Machine-learning estimates for possibly hypothetical materials:

We ran ML-DFT-r2SCAN on the neutral zinc vacancy in zinc silicon arsenide in No. 122 (Zn-rich) and found that its defect formation energy is 2.48 eV.
When Ca₄In₃Ni₄SnN₂ in No. 74 is calculated with ML-DFT-r2SCAN, the bulk modulus K is 80 GPa.